Mn3Gd2Sb4S12 in No. 2 was studied in ML-HSE, where its estimated band gap equals 1.9 eV.